Surrogate-model predictions

wurtzite GaN [P63mc], F on N's site next to interstitial Be | ML-HSE | pairing energy (energy cost of separating the pair) for F_N•• + Beᵢ•• ⇌ (F_N-Beᵢ)•••• -1.8 eV
monoclinic HfO₂ [P2₁/c], Fe_Hf–W_Hf | ML-estimated HSE | pairing energy (energy cost of separating the pair) for Fe_Hf′′ + W_Hf× ⇌ (Fe_Hf-W_Hf)′′ 0.07 eV